Surrogate-model predictions

I4/mmm MoSi2 (101) on R-3m RbSmS2 (10-14)
functional: surrogate r2SCAN+rVV10
remark: this method failed a lab check: work of separation
ideal work of separation (W_sep): 1.04 J/m^2